## orthorhombic As₂S₃ (diarsenic trisulfide) (Pbcn)
ML-r²SCAN+U results
remark: without LO-TO splitting
highest-frequency Γ mode without LO–TO splitting: 407 1/cm

## triclinic Cs₃Co₂TaN₄ (P1̄)
ML-r2SCAN meta-GGA results
predicted band gap: 0.91 eV

## LaYO₃/LaScO₃ heterostructure on PbSnO₃(001)
an ML model of a dielectric-dependent hybrid+SOC results
remark: this method failed a lab check
valence band offset ΔE_v (positive if lower in LaScO₃): -0.07 eV

## amorphous RuO2 on Si
ML-r²SCAN with hybrid band edges results
remark: a learned potential made the glass; this method failed a lab check
conduction-edge offset (barrier for electrons): 0.28 eV

## non-crystalline Cu₀.₈₂Si₀.₁₃C₀.₀₅
ML-r2SCAN meta-GGA results
remark: a learned potential made the glass
mass density ρ_m: 7.91 g/cm^3

## AgCuCdSiSe4 (I-4), Cr on Cu's site
ML-r²SCAN with HSE06 band edges results
remark: further charges may be stable
ε(+/0) − E_v: 0.98 eV

## monoclinic SrMnTiIn₂ (Cm)
ML-r2SCAN meta-GGA results
predicted band gap: 0.00 eV

## aluminum germanium oxynitride glass (Ge/(Al+Ge) = 0.34, N/(N+O) = 0.09)
ML-r²SCAN+rVV10 results
remark: a learned potential made the glass
formation energy E_f: -2.49 eV atom⁻¹

## AgNbO₃/PbZrO₃ heterostructure on NdScO₃(001)
an ML model of a dielectric-dependent hybrid+SOC results
remark: this method failed a lab check
conduction band offset ΔE_c (positive if lower in AgNbO₃): 1.17 eV

## ZrCo2Cu (P4/mmm)
ML-HSE06 hybrid DFT results
predicted band gap: 0.00 eV

## triclinic CaCd₂Cu₂GeS₆ (P1̄), (001) surface plane, from the bulk band edges
ML-HSE06 hybrid DFT results
valence band maximum below the vacuum level: 5.81 eV

## Ca2Zr3Be19GaN19 (P-1)
ML-r²SCANh results
ε(0): 18.2